Approximate values from a learned model for known or invented materials:

| crystal | symmetry | system | method | remark | transition level ε(0/-) measured from the VBM [eV] |
|---|---|---|---|---|---|
| potassium hexafluorotitanate (K2TiF6) | Fm-3m | La dopant on a K site (La_K) | ML-HSE06 | further charges may be stable | 7.1 |
| As3GeSi2 | C2/m | C dopant on an As site (C_As) | ML-DD-RSH-CAM | further charges may be stable | 0.2 |
| Ca5ZnO6 | C2/m | Si on O's site | ML-HSE06 | further charges may be stable | 3.4 |
| BiCu2LaO2Se2 | P4mm | Ir dopant on a Se site (Ir_Se) | ML-HSE06 | further charges may be stable | 0.6 |
| Ba2GeSe2Te2 | P21/m | Sb dopant on a Ge site (Sb_Ge) | ML-DD-RSH-CAM | further charges may be stable | 1.1 |
| barium aluminum arsenide Ba3Al3As5 | R-3c | Co dopant on an Al site (Co_Al) | ML-HSE06 | further charges may be stable | 0.3 |
| GeO7PRb3 | P-1 | Si dopant on an O site (Si_O) | ML-HSE06 | further charges may be stable | 3.9 |
| InP | F-43m | Mg on In's site | ML-r²SCAN+rVV10 with HSE06 band edges | further charges may be stable | 0.0 |